According to ML-HSE06+SOC, Si0.875Sn0.125/In0.375Al0.5Ga0.125P on Ge(110) (remark: this method failed a lab check) has an electron barrier from the first layer into the second of 0.42 eV.